All values below are estimates from a machine-learned model of what the named method would give, not calculations or measurements. Some random noise has been added.

The dopant segregation energy (best interface site relative to the semiconductor interior, negative if the interface is preferred) obtained with surrogate r2SCAN for Ag at an interstitial site placed at the Sr5Ge3-on-Si(110) interface (remark: an idealized interface) is -2.7 eV.
The segregation energy obtained with surrogate r2SCAN for a single vanadium interstitial at the interface between Y5Sn3 and Si(001) (remark: an idealized interface) is -2.2 eV.
In the case of LaZn on Si(001) with an interstitial Cl atom at the interface (remark: an idealized interface), the dopant segregation energy (positive if the dopant prefers the semiconductor interior to every interface site) from surrogate r2SCAN is about -6.1 eV.
Estimated best-site segregation energy for interstitial Ta at the buried interface of LaIr5-covered Si(111) (remark: an idealized interface) (surrogate r2SCAN): -2.5 eV.
For the ZrB12/Si(110) interface with Mg on a host lattice site (remark: an idealized interface), we find the surrogate r2SCAN segregation energy (energy change on moving the dopant from inside the semiconductor to its most stable interface site) to be -2.0 eV.
Result for Sb on Si(111) with an extra Cu atom between lattice sites at the interface (remark: an idealized interface), surrogate r2SCAN level, energy of segregation (dopant at the optimal interface site minus dopant in the semiconductor): -0.7 eV.
The value we adopt for the surrogate r2SCAN minimum segregation energy (interface minus semiconductor interior, at the most favourable site) of Be occupying one Ge site at the interface of Ge(111) with an overlayer of Mo3Si (remark: an idealized interface) is about -0.6 eV.
Surrogate r2SCAN | the CoSi/Si(110) interface with B on the Si sublattice (remark: an idealized interface) | segregation energy (negative when the best interface site is more stable than a site inside the semiconductor) | -0.76 eV
